Q: What does ML-DFT-HSE06 give for the Li$_{\mathrm{Tc}}$ defect in TcLi$_3$O$_4$ (Pmmn, no. 59) (remark: further charges may be stable)?
A: The transition level below conduction band (0/-1) is 1.28 eV.

Q: What does ML-DFT-r2SCAN give for AlAuMoTi (Pmmm, no. 47)?
A: The reflectance (450 nm) is 51.9 %.

Q: What does ML-r²SCAN+rVV10 shifted to the HSE06 gap give for C$_{14}$H$_{16}$B$_2$FeO$_4$ (C2/m, no. 12)?
A: The efficiency of an ideal solar cell 0.5 μm thick by direct absorption is 0.0 %.

Q: What does ML-DFT-r2SCAN give for Mg3Zr6Zn5Ag3Ru8 (Fm-3m)?
A: The least unscreened plasma energy over polarisations is 2.56 eV.

Q: What does ML-DFT-r2SCAN give for Pu$_2$CsLiO$_2$Se$_2$ (P$\bar{4}$m2, no. 115)?
A: The predicted band gap with spin-orbit coupling is 0.18 eV.

Task: estimate the ML-DFT-r2SCAN result for Cr10Co3Si2Ni9 (Immm).
Answer: lowest plasma frequency 1.38 eV

Task: estimate the ML-DFT-r2SCAN result for Ga$_2$TaV$_3$C$_2$ (P3m1, no. 156).
Answer: highest plasma frequency 4.16 eV

Q: What does ML-DFT-r2SCAN give for Os2TiSi (Fm-3m)?
A: The density is 14.0 g/cm³.

Q: What does ML-DFT-r2SCAN give for Au$_2$In$_5$Y (Immm, no. 71)?
A: The interband ε2 (0.5 eV) is 86.

Q: What does ML-r²SCAN+rVV10 give for the neutral V$_{\mathrm{S}}$ defect in Y$_2$BaS$_4$ (Pnma, no. 62)?
A: The change of the net moment by a vacancy is 0.008 μB.

Task: estimate the ML-DFT-HSE06 result for the (110) surface of CuCrZrSe4 (Imma) (from the bulk band edges).
Answer: electron affinity 4.89 eV

Task: estimate the ML-r²SCAN+rVV10 result for PuCuCl$_6$ (C2/m, no. 12).
Answer: electron density of states mass 7.3 m_e

Q: What does ML-r²SCAN+rVV10 give for Cu$_2$Sc$_{10}$Se$_3$O$_{23}$ (P2/c, no. 13)?
A: The distance to the next valence band of its spin is 0.006 eV.

Task: estimate the ML-r²SCAN+rVV10 result for Cu$_2$YRbAs$_3$S$_9$ (P$\bar{1}$, no. 2).
Answer: Debye temperature of the mean phonon frequency 367 K

Task: estimate the ML-DFT-r2SCAN result for Rh$_4$Y$_3$Ge (Amm2, no. 38).
Answer: colour CIELAB (L*) 79.3

Task: estimate the ML-r²SCAN+U result for Mo$_3$MgSr$_4$O$_{12}$ (Im$\bar{3}$m, no. 229).
Answer: universal anisotropy index 0.085